YAsSeO6 is known to have a room-temperature ML-estimated Debye temperature Θ_D of 371 kelvin.

B6CoO12Sr2 displays an ML-estimated band gap of 3.41 eV.

Take the ML-estimated E_g of Mg0.95Zn0.05SnAs2 to be 1.19 eV.

The standard ML-estimated heat of formation of Bi2Se0.46Te2.54 is -0.20 eV/atom.